Approximate values from a learned model (not calculations).

HfNi2Ga/BeTe(001) stack | ML-DFT (r2SCAN) | energy per unit interface area 0.60 J m⁻²
Ca3Ac3La3CuSn6Au6 (space group Cmm2) | ML-DFT (r2SCAN) | plasma frequency ωp 1.94 eV
Rh3S4 (space group C2/m) | ML-DFT (r2SCAN) (remark: without LO-TO splitting) | highest Γ-point phonon frequency 399 cm^-1
CuOMo (space group C2/m) | ML-r2SCAN+rVV10 | formation energy -0.86 eV per atom
(100)-oriented Pb3Pa2Se8 surface (space group C2/m) | ML-r2SCAN+rVV10 | γ_surf 0.24 J m⁻²
W3Lu/a-ZrO2 | ML-DFT (r2SCAN) (remark: a learned potential made the glass) | ideal work of separation with unrelaxed surfaces 3.82 J m⁻²
BaZnSiO4 (space group Pna21), oxygen diffusion via vacancies, ion charge: -2, path: the easiest | ML-HSE06 on a learned potential's paths | migration energy barrier 0.56 eV
1L PdSe2 on a MoSi2(110) electrode | ML-r2SCAN+rVV10 | work of separation without relaxation 2.11 J m⁻²
Ga0.125In0.875As/GaSb0.9375P0.0625 interface, coherently strained to (001)-oriented InP | ML-HSE06 with spin–orbit coupling (remark: this method failed a lab check) | barrier height for electrons going from In0.875Ga0.125As to GaP0.0625Sb0.9375 1.00 eV
NbO/AlP(001) stack | ML-DFT (r2SCAN) | energy per unit interface area -0.69 J m⁻²
C11H9F2N3O (space group P-1) | ML-r2SCAN+rVV10 | formation energy -0.23 eV per atom
ordered GaP0.5As0.5 (space group P-4m2), carbon-for-phosphorus substitution | ML-hybrid DFT (HSE06) (remark: further charges may be stable) | (-1/0) charge transition level above the VBM 0.02 eV